README: all listed values are machine-learned estimates of what the stated method would give and should not be cited as calculations or measurements. Some random noise has been added.

Q: What is the estimated r2SCAN+rVV10 interfacial work of separation for Pt(111) on pseudobrookite-type Ta3N5(110) with B impurities at 1.2e15 cm⁻² where the two meet (remark: this method failed its lab check)? A: 2.6 J/m2.
The table lists the estimated r2SCAN+rVV10 relaxed film-substrate work of separation for Ru(0001) on tugarinovite-type MoO2(-101) with an amount of F equivalent to 2/3 ML between them (remark: this method has passed no lab check, and failed one on pairs that react) as about 1.2 J/m2.
Evaluating the relaxed separation work (lower of the values for leaving the impurity on the film or on the substrate) for an overlayer of Pt(111) on andalusite-type Al2SiO5(101) with F at 0.83 monolayer coverage at the buried interface (remark: this method failed a lab check: a work of adhesion's change between two substrates) with estimated r2SCAN+rVV10 gives 0.78 J/m2.
The table lists the estimated r2SCAN relaxed separation energy per unit area for the In(101)/caesium chloride-type RuSi(110) interface with a sheet density of 1.1e15 C atoms per cm² (remark: not checked against measurements) as 0.9 J/m².
For reference, the estimated r2SCAN relaxed separation energy per unit area for Zr-ended Zr2SnC(0001) (211 MAX structure) coated with CuZn(110), with 8.2e14 N atoms per square centimetre at the boundary (remark: not checked against measurements) is 1.82 J/m².
The relaxed work of separation (impurity left on the energetically preferred surface) that estimated r2SCAN assigns to the Ru(0001)/X1 oxyorthosilicate-type La2SiO5(-101) junction incorporating O at a dose of 4.1e14 cm^-2 (remark: not checked against measurements) is 0.9 J/m2.
For Mo(110) on Sc2O3(110) (bixbyite structure) with 11.7 O atoms per square nanometre trapped beneath the film (remark: this method failed a lab check: a work of adhesion's change between two substrates), we find the estimated r2SCAN+rVV10 work of separation (relaxed, with the impurity staying on whichever surface gives the lower energy) to be 1.0 J/m².
Within the estimated r2SCAN approximation, the relaxed interfacial work of separation for Ta(110)/tetragonal zirconia-type HfO2(101) with C at 4.5 atoms per nm² between film and substrate (remark: not checked against measurements) takes the value 1.2 J/m².
With estimated r2SCAN+rVV10, the relaxed work of separation (cost per unit area of detaching the film, with the impurity on the more favourable face) for Bi(0001) on HfO2(110) (polar orthorhombic hafnia structure) with 2.7 atoms of Ti per square nanometre where the two meet (remark: this method failed a lab check: a work of adhesion's change between two substrates) is 1.5 J/m2.
System: Al(111) on AlF3(01-12) (rhombohedral trifluoride structure) with F impurities at 6.2e14 cm⁻² trapped beneath the film (remark: this method failed a lab check: a work of adhesion's change between two substrates); functional: estimated r2SCAN+rVV10; relaxed separation work (lower of the values for leaving the impurity on the film or on the substrate): 1.3 J/m2.
When Cu(111) on molybdenum disilicide-type WSi2(001) with Cr at a coverage of 3/4 ML trapped beneath the film (remark: not checked against measurements) is treated with estimated r2SCAN, the relaxed interfacial work of separation is 3.07 J/m2.
Modelling the Pd(001)/X2 oxyorthosilicate-type Y2SiO5(-111) boundary decorated with 5.3 atoms of B per square nanometre (remark: this method failed a lab check: a work of adhesion's change between two substrates) with estimated r2SCAN+rVV10, one finds that the relaxed separation work is 1.20 J/m2.
The predicted relaxed work of adhesion for B-ended CuAl2-type W2B(001) coated with W(110), with an amount of Cl equivalent to 1/4 ML at the boundary (remark: not checked against measurements), using estimated r2SCAN, is about 1.0 J/m².
Checked the estimated r2SCAN+rVV10 relaxed work of separation (cost per unit area of detaching the film, with the impurity on the more favourable face) for the W(110)/TiC(110) (rock salt structure) boundary decorated with F at a coverage of 1/4 ML (remark: this method has passed no lab check, and failed one on pairs that react) and got 3.1 J/m².
Estimated work of separation for CuZn(110) on N-ended tungsten carbide-type TaN(0001) with 6.7 atoms of B per square nanometre where the two meet (remark: this method has passed no lab check, and failed one on pairs that react) (estimated r2SCAN+rVV10): 1.46 J/m2.
